Estimates, from a fitted model

Columns: ML-estimated rigidity modulus [GPa]; ML-estimated bulk modulus [GPa]; ML-estimated highest optical phonon frequency [cm⁻¹]
Al2 Ge3 Mn3 O12 | 85 170 880
Ga4 La6 Mg4 S19 | 32.0 69 400
Cr3 Sn1 (Cmcm) | 64 120 270
La11Sn6Ge4 | 29.6 58 180
Hf0.885Fe0.1008Cd0.0112N0.0018 | 46.8 110 210
Ag2 H4 Ni1 O10 Se2 | 16.7 44 2000
Ba0.42Ni4Sb5.9Sn6.1 | 45.3 90 210
Ti3Y1.1Si0.03C1.77 | 76 130 580
Mo1 Nb1 Si1 | 129 230 440
Al1 Cr1 Ni2 | 64 160 300
Mg1 O3 Ru1 (R-3c) | 72 180 650
MnZnF3 | 30.7 80 500
Ru0.06Pd2.98Al0.88Ta0.08 | 69 180 270
Sn0.08Pb0.92 | 10.8 41 84
B1 Re1 Si1 | 219 290 650
Fe3 Ga2 O12 Si3 | 82 170 990
Ti0.9Ta0.1O2 | 90 200 860
Hg1 S4 Sc2 | 26.3 80 370
La2Bi | 26.4 51 120
Ca4 P6 Si1 Zn3 | 40.8 64 450
Mo6FeSiN4 | 123 290 680
pyrochlore La2Ir2O7 | 69 180 640
Ge1 Si2 Ti3 | 95 140 460
Al1.078V3Rh0.022C1.8 | 132 190 700